These calculated values have been blurred a little, so none is exact.

The approximate r2SCAN+rVV10 ideal work of separation (W_sep) for trigonal Ti3O(10-10) grown on monoclinic La2Si2O7(001) (remark: this method failed a lab check: work of separation) is 1.76 J/m².
For a system consisting of the C(P)–Si(In) complex in zinc-blende indium phosphide (F-43m), the approximate HSE06 hybrid DFT complex binding energy for neutral defects (positive means attraction) is about 2.1 eV.
In approximate r2SCAN meta-GGA, the diffusion barrier in the (1 0 0) plane (upper limit) associated with the zirconium–vacancy pair moving on the hafnium sublattice in monoclinic hafnium oxide (4- charge state) is 2.8 eV.
The approximate r2SCAN meta-GGA energy of the lowest-lying structure found with net charge 0 and pair distance 4.56 Å, referenced to the closest pair for the Al(Zr)–Ta(Zr) complex in monoclinic zirconia (P21/c) is about -0.11 eV.
Using approximate r2SCAN meta-GGA, we find that the interfacial segregation energy (Si bulk reference) for substitutional C on Ge or Si sites at the Ge/Si(111) interface (incorporated dose: 0.65x10^14 at/cm2) is about -0.06 eV.
Within the approximate r2SCAN+rVV10 with HSE06 band edges approximation, the conduction band step from the substrate to the film for P21/c La2SiO5(100) on R-3m MgCN2(11-20) takes the value about -0.27 eV.
Using approximate r2SCAN meta-GGA, we find that the impurity-vacancy binding energy (positive for attraction) for the silicon–vacancy pair moving on the aluminum sublattice in fcc aluminum is about 0.05 eV.
